Neural-network predictions for real and hypothetical materials.

| Compound | Symmetry | Functional | Bulk modulus B_0 [GPa] |
|---|---|---|---|
| As₂Hf₂SeTi₅Zn | P3 | ML-r2SCAN+rVV10 | 142 |
| As₂CuPt | Pnnm | ML-r2SCAN meta-GGA | 130 |